Surrogate-model predictions for known or invented materials (not first-principles results).

When Pt2PdSb [P4/mmm] is calculated with ML-r2SCAN+rVV10, the ħω_p is 4.48 eV.
When Na2MgHf(IO4)2(SO4) [Cc] is calculated with ML-PBE0 (remark: without LO-TO splitting), the highest Γ-point phonon frequency is 1139 1/cm.
When the (100) facet of NaYBeF6 [P21/m] is calculated with ML-r2SCAN, the ionization energy is 8.98 eV.
We ran ML-r2SCAN on LiSr3Cd [Cmcm] and found that its direction-averaged coefficient of linear thermal expansion (CLTE) at 300 K is 22.9 ppm/K.